Q: What does ML-r2SCAN+U give for Sr2MnWO6 in #225?
A: The shear modulus G is 65 GPa.

Task: estimate the ML-r²SCAN result for MnAg2Au in #139.
Answer: shear modulus G 34.4 GPa

Task: estimate the ML-r²SCAN result for Fr8Al8BiAs7O28 in #2.
Answer: shear modulus G 16.8 GPa

Task: estimate the ML-r²SCAN result for ScNbGaC in #186.
Answer: shear modulus G 95 GPa

Task: estimate the ML-r²SCAN result for Hf2Ni3InSi4 in #115.
Answer: shear modulus G 65 GPa

Q: What does ML-r2SCAN+rVV10 give for As2Po2Se in R-3m?
A: The shear modulus G is 24.5 GPa.

Task: estimate the ML-GGA-PBEsol result for Zr6Ag7Al16 in #225.
Answer: shear modulus G 66 GPa

Q: What does ML-r2SCAN+rVV10 give for Sc3YSb4Te4 in #6?
A: The shear modulus G is 35.7 GPa.

Q: What does ML-r²SCAN give for ThFeGe2 in #63?
A: The shear modulus G is 56 GPa.

Task: estimate the ML-r²SCAN result for Sr4Y4Zn4SiO3 in #65.
Answer: shear modulus G 37.2 GPa

Q: What does ML-r²SCAN give for Hf9Ni11 in I4/m?
A: The shear modulus G is 43.3 GPa.

Q: What does ML-r2SCAN+rVV10 give for AgInTeS in #24?
A: The shear modulus G is 12.9 GPa.

Task: estimate the ML-r2SCAN+rVV10 result for Ca5InBi in #123.
Answer: shear modulus G 21.7 GPa

Q: What does ML-r2SCAN+U give for Na2LiFeF6 in #14?
A: The shear modulus G is 31.8 GPa.

Q: What does ML-GGA-PBEsol give for Hf3Zr2Sn2 in #12?
A: The shear modulus G is 49.0 GPa.

Task: estimate the ML-r2SCAN+rVV10 result for Sb2As2Se3S3 in I222.
Answer: shear modulus G 9.3 GPa